At the ML-DFT-r2SCAN level, amorphous SiO2–Y2O3–TiO2 (85.3 mol% SiO2, 5.3 mol% Y2O3, 9.5 mol% TiO2) (remark: a learned potential made the glass) shows a formation energy E_f of -3.02 eV per atom. At the ML-DFT-r2SCAN level, Nb19V3Sn6B6C6 (space group P3m1, trigonal) shows a formation enthalpy of -0.57 eV per atom. At the ML-DFT-HSE06 level, RaSe (space group Pmma, orthorhombic) shows an ε_∞ of 4.90. According to ML-r2SCAN+rVV10 with HSE06 band edges, the TaN(100)/1L MoS2 contact (remark: this method failed a lab check) has an n-type barrier height of 0.38 eV.